Machine-learned estimates follow: all values approximate what the named method would give, and none is a calculation or measurement. Some random noise has been added.

In this work, the binding energy (drop in energy from two distant neutral defects to one neutral pair) for a defect pair in germanium with Nb on the Ge sublattice next to interstitial Nb at the ML-predicted HSE06 level is 1.82 eV.
For the relaxed work of separation (cost per unit area of detaching the film, with the impurity on the more favourable face) of the TiN(001)/PtSi(111) (MnP structure) boundary decorated with 8.3e14 atoms/cm² of S (remark: this method has passed no lab check, and failed one on pairs that react), ML-predicted r2SCAN+rVV10 yields 1.4 J/m2.
The segregation energy per dopant atom obtained with ML-predicted r2SCAN for Ti on Si(001) with Te on the Si sublattice at the interface (remark: an idealized interface) is -2.11 eV.
In ML-predicted r2SCAN, the interfacial dopant segregation energy associated with substitutional B in the interfacial region of amorphous TiO2/Si(001) (remark: an idealized interface; a learned potential made the glass) is -0.1 eV.
The ML-predicted r2SCAN+rVV10 value of the relaxed work of separation (impurity left on the energetically preferred surface) for an overlayer of Pd(111) on BeAl2O4(100) (olivine structure) with C at 0.27 monolayer coverage at the buried interface (remark: this method failed a lab check: a work of adhesion's change between two substrates) is 1.70 J/m2.
The ML-predicted r2SCAN relaxed work of separation (impurity left on the energetically preferred surface) for W(110) bonded to rock salt-type TaN(001) with 4.2 atoms/nm² of S in between (remark: not checked against measurements) is 1.6 J/m².
When a single Sb atom replacing Si at the junction of Pt5Ga3 and Si(001) (remark: an idealized interface) is treated with ML-predicted r2SCAN, the bulk-to-interface segregation energy is about -0.66 eV.
